Task: estimate the ML-r²SCAN+rVV10 with HSE06 band edges result for the Rh (100)/PdS2 monolayer contact (remark: this method failed a lab check).
Answer: Schottky barrier Φn 0.78 eV

Q: What does ML-r²SCAN+rVV10 give for amorphous Al80B10Ta10 oxide (remark: a learned potential made the glass)?
A: The Young modulus is 146 GPa.

Task: estimate the ML-DFT-r2SCAN result for Th7Hf3O20 (space group #1) (at 300 K).
Answer: kL (no isotope scattering) 5.0 W/m-K

Q: What does ML-DFT-r2SCAN give for Hf2MnRh4Ge3 (space group P-4m2)?
A: The estimated band gap is 0.00 eV.

Q: What does ML-DFT-HSE06 give for LiFeSi2O6·H2O (space group P1)?
A: The ion-clamped dielectric constant is 2.90.

Q: What does ML-DFT-r2SCAN give for amorphous silicon tantalum oxynitride (Ta/(Si+Ta) = 0.15, N/(N+O) = 0.36) (remark: a learned potential made the glass)?
A: The estimated electronic gap counting tail states is 2.38 eV.

Task: estimate the ML-r²SCAN+rVV10 result for a neutral missing silver atom in AgInSeS (space group #9) (Ag-rich).
Answer: ΔEf 0.80 eV

Task: estimate the ML-DFT-r2SCAN result for the (011) Sr2Au3Sn surface (space group #44).
Answer: E_vac − EF 3.13 eV